Estimated by a model fitted to DFT

crystal	space group	system	functional	remark	transition level above valence band (0/-1) [eV]
polar orthorhombic hafnium oxide	Pca2_1	pair made of a Ca-for-Hf substitution and a K-for-Hf substitution (Ca(Hf)–K(Hf))	ML-predicted hybrid DFT (HSE06)	shallow levels aren't counted	1.04